{"compound": "AlBeIr4HfSc", "space_group": "P4/mmm", "method": "ML-r2SCAN meta-GGA", "interband contribution to ε_2 at 0.75 eV": 38.8}
{"compound": "Hf2Te3", "space_group": "C2/m", "method": "ML-r²SCAN+rVV10", "interband contribution to ε_2 at 0.75 eV": 19.7}
{"compound": "CrAl4In5", "space_group": "R3m", "method": "ML-r2SCAN meta-GGA", "interband contribution to ε_2 at 0.75 eV": 106}
{"compound": "Zr2Sc3Ni3Bi2B12", "space_group": "P3m1", "method": "ML-r2SCAN meta-GGA", "interband contribution to ε_2 at 0.75 eV": 35.1}